Surrogate-model predictions

Task: estimate the ML-estimated hybrid DFT (HSE06) result for the nitrogen–silver complex (N_Si–Ag_Si) in silicon.
Answer: association energy (isolated defects minus complex) for n-type limit, E_F = E_c 1.75 eV

Q: What does ML-estimated hybrid DFT (HSE06) give for the vacancy–arsenic complex (V_Hf–As_Hf) in zircon-type hafnium silicate?
A: The association energy (isolated defects minus complex) for p-type limit, E_F = E_v is -0.58 eV.